All results below come from a machine-learned surrogate that estimates what the named method would give; none is a calculation or measurement. Some random noise has been added.

Applied to a single Li interstitial at the amorphous Y0.8Al0.2O1.5/Si(001) interface (remark: an idealized interface; a learned potential made the glass), estimated r2SCAN gives the segregation energy (minimum dopant energy over interface sites minus its energy within the semiconductor) as about -1.32 eV.
Density functional theory with estimated r2SCAN puts the segregation energy (minimum dopant energy over interface sites minus its energy within the semiconductor) for the Co interstitial at the interface between Zr5Ge3 and SiGe(110) (remark: an idealized interface) at -2.11 eV.
Based on estimated r2SCAN, the segregation energy (dopant energy at the best interface site minus that inside the semiconductor) for the Be-on-Ge substitution at the plane of contact between amorphous Sc0.9Si0.1O1.55 and Ge(001) (remark: an idealized interface; a learned potential made the glass) is estimated at about -2.0 eV.
The segregation energy (best interface site versus semiconductor bulk, negative values favour pile-up) for C at an interstitial site at the plane of contact between LaB6 and Si(001) (remark: an idealized interface), according to estimated r2SCAN, is about -2.8 eV.
For a system consisting of substitutional Be at the interface of Si(111) with an overlayer of La (fcc) (remark: an idealized interface), the estimated r2SCAN interface segregation energy is -1.48 eV.
